Estimates, from a fitted model

Table. ML-estimated band gap [eV].
Ca₄LaB₂.₁Sc₀.₉O₁₀ | 5.87
BaBrHO | 5.83
In₃DySe₃ | 0.78
PtGeSe4 | 1.12
K₂PdI₆ | 1.11
Sr₃Ga₂P₄ (#58) | 1.59
Cd0.07In0.93Te0.02As0.98 | 0.54
Mg₂Mo₂O₇ | 3.37